Estimates from a network trained on simulations

Crystal  Symmetry  Method  Elastic constant (C11) [GPa]
Ba8Sr2In  C2/m, No. 12  ML-DFT-r2SCAN  18
SrY2Cr6As9Rh14  Cmc2_1, No. 36  ML-DFT-r2SCAN  246
Be2InFe2Cu2AgS8  P4/nmm  ML-DFT-r2SCAN  108
Co2AuMg  P4/mmm, No. 123  ML-DFT-r2SCAN  185
Ta6Nb5Rh  Immm, No. 71  ML-DFT-r2SCAN  278
Cs3Bi2(NO3)3F6  C2/c, No. 15  ML-DFT-r2SCAN  36
CuTiO3  C2/m, No. 12  ML-r2SCAN+rVV10  239
CdPbSeS  P-1, No. 2  ML-DFT-r2SCAN  58